Machine-learning estimates, not calculations

ML-r2SCAN+rVV10 gives the fcc Cu(110)/rhombohedral BaTiF₆(11-20) interface (remark: this method failed a lab check: work of separation) a work of separation of 0.44 J/m².
ML-r2SCAN+rVV10 gives Im-3m Ta(110) on Fm-3m HfB12(100) a work of separation of 5.49 J/m².
ML-r2SCAN+rVV10 gives I-42d CuInS2(101) on F-43m TiNiSn(110) a work of separation of 1.95 J/m².
ML-r2SCAN+rVV10 gives the rhombohedral Pd₂₀Te₇(01-12)/cubic ScSe(100) interface a work of separation of 1.88 J/m².
ML-r2SCAN+rVV10 gives Fm-3m ScSb(100) on R-3m PdCoO2(01-12) a work of separation of 2.05 J/m².
ML-r2SCAN+rVV10 gives the hexagonal YCu₅(10-10)/hcp Er(10-10) interface a work of separation of 3.05 J/m².
ML-r2SCAN+rVV10 predicts that the orthorhombic In₄Se₃(010)/tetragonal InGaAs₂(100) [zincblende (110)] interface has a work of separation of 0.5 J/m².
ML-r2SCAN+rVV10 gives the orthorhombic MgB₄(101)/trigonal CaZn₂As₂(10-11) interface a work of separation of 1.37 J/m².
ML-r2SCAN+rVV10 gives the Bi(0001)/rutile-structured OsO₂(110) interface (remark: this method has passed no lab check, and failed one on pairs that react) a work of separation of 0.98 J/m².
ML-r2SCAN+rVV10 gives the tetragonal Nb₃Si₂(110)/trigonal La₂O₃(0001) interface (remark: this method failed a lab check: work of separation) a work of separation of 1.75 J/m².
ML-r2SCAN+rVV10 predicts that the cubic FeNi₃(100)/rhombohedral NaYS₂(10-14) interface (remark: this method failed a lab check: work of separation) has a work of separation of 1.53 J/m².
ML-r2SCAN+rVV10 gives the α-W(110)/rhombohedral RbSmO₂(10-14) interface (remark: this method failed a lab check: work of separation) a work of separation of 1.2 J/m².
ML-r2SCAN+rVV10 gives the orthorhombic ZrGe₂(010)/cubic Ca₃SnO(110) interface (remark: this method failed a lab check: work of separation) a work of separation of 1.36 J/m².
ML-r2SCAN+rVV10 predicts that the hexagonal MoN(11-20)/orthorhombic LaInO₃(110) interface (remark: this method failed a lab check: work of separation) has a work of separation of 2.76 J/m².
ML-r2SCAN+rVV10 gives Pm-3m YZn(111) on R-3m PdCoO2(0001) a work of separation of 5.07 J/m².
ML-r2SCAN+rVV10 gives Pnma Ru2Si(001) on I4/m Ba2CaWO6(101) (remark: this method failed a lab check: work of separation) a work of separation of 1.32 J/m².